Estimates from a network trained on simulations for real and hypothetical materials.

| crystal | space group | theory | electron band mass [mₑ] |
|---|---|---|---|
| wurtz-stannite Ag₂CdSnS₄ | - | ML-r²SCAN | 0.15 |
| Na₃VGe₄TeSe₅S₂ | R3m | ML-r2SCAN+rVV10 | 3 |
| YbVO2(SeO3)2 | P21/m | ML-r²SCAN | 33 |
| LuZn8Co15S32 | R-3m | ML-r²SCAN | 0.8 |
| cadmium gallium telluride | P-42₁m | ML-r²SCAN | 0.21 |
| AlCr₄AgAs₃₂S₄₂ | P-31m | ML-r²SCAN | 3 |
| Li₃Y₃Zr₄Ti₂N₁₂ | Cmcm | ML-r2SCAN+rVV10 | 0.4 |
| K₂As₂Se₃S | P1 | ML-r2SCAN+rVV10 | 0.7 |
| C16H10Cl4O6Zn | P-1 | ML-r2SCAN+rVV10 | 6 |
| ZnW₂F₆·6H₂O | P-1 | ML-r2SCAN+rVV10 | 2.3 |
| Fr₄YMgBRhO₉ | P-1 | ML-r²SCAN | 11 |
| ferroelectric ammonium sulfate | - | ML-r2SCAN+rVV10 | 0.6 |
| Rb₅Ge₅I₉Br₆ | P1 | ML-r2SCAN+rVV10 | 0.3 |
| Li₆YNi₃H₂₁ | C2 | ML-r²SCAN | 0.7 |
| Rb₂NaBiBr₆ | P2₁/c | ML-r2SCAN+rVV10 | 1.0 |
| AuRe₃Se₄ | P-1 | ML-r2SCAN+rVV10 | 1.0 |